Rough figures, taken from calculations and perturbed at random

Crystal	Symmetry	System	Method	Migration energy in the (0 0 1) plane [eV]
bulk 2H-tungsten(IV) selenide	P6_3/mmc	diffusion of interstitial Be, 2+ charge state	approximate r2SCAN	0.43